Estimated by a model fitted to DFT

When a Hf vacancy defect complexed with Hf-site K in monoclinic HfO<sub>2</sub> (No. 14) is calculated with estimated DFT-HSE06 (remark: shallow levels aren't counted), the (-/3-) level relative to the valence band maximum is 2.04 eV.
When Al-site Ti complexed with Al-site Na in alpha-Al<sub>2</sub>O<sub>3</sub> (No. 167) is calculated with surrogate DFT-HSE06, the pair binding energy (neutral defects, positive means attraction) is 3.78 eV.
We ran estimated DFT-HSE06 on an interstitial N atom complexed with In-site Ti in c-In<sub>2</sub>O<sub>3</sub> (remark: shallow levels aren't counted) and found that its (+/0) level relative to the valence band maximum is 1.72 eV.
When an interstitial Cl atom complexed with C-site Lu in 4H-SiC is calculated with ML-predicted DFT-HSE06 (remark: shallow levels aren't counted), the (+/0) level relative to the valence band maximum is 1.74 eV.
When Al-site Nb complexed with Al-site Mg in AlN is calculated with estimated DFT-HSE06 (remark: shallow levels aren't counted), the (0/-) level relative to the valence band maximum is 4.41 eV.